Approximate values from a learned model for known or invented materials:

When the interface of BiAl0.75Sc0.25O3 with CaSnO3, (001) orientation, at the in-plane lattice constant of SrTiO3 is calculated with an ML model of a dielectric-dependent hybrid + spin-orbit coupling (remark: this method failed a lab check), the valence-band offset (BiAl0.75Sc0.25O3 minus CaSnO3) is 1.53 eV. We ran an ML model of a dielectric-dependent hybrid + spin-orbit coupling on KTa0.5Nb0.5O3/BaTiO3 on LaAl0.75Sc0.25O3(001) (remark: this method failed a lab check) and found that its valence-band offset (KTa0.5Nb0.5O3 minus BaTiO3) is -0.45 eV. We ran an ML model of a dielectric-dependent hybrid + spin-orbit coupling on PbZr0.25Ti0.75O3/NaTaO3 on KTaO3(001) (remark: this method failed a lab check) and found that its valence-band offset (PbZr0.25Ti0.75O3 minus NaTaO3) is 1.08 eV. We ran an ML model of a dielectric-dependent hybrid + spin-orbit coupling on the interface of Ba0.5Ca0.5TiO3 with LaAl0.5Ga0.5O3, (001) orientation, at the in-plane lattice constant of KTa0.5Sb0.5O3 (remark: this method failed a lab check) and found that its valence-band offset (Ba0.5Ca0.5TiO3 minus LaAl0.5Ga0.5O3) is 0.16 eV.